amorphous Si57Fe43 oxynitride with 20% N
functional: ML-r²SCAN+rVV10
remark: a learned potential made the glass
modulus of elasticity: 94 GPa

glassy 59HfO₂-41GeO₂ (mol%)
functional: ML-r²SCAN+rVV10
remark: a learned potential made the glass
modulus of elasticity: 110 GPa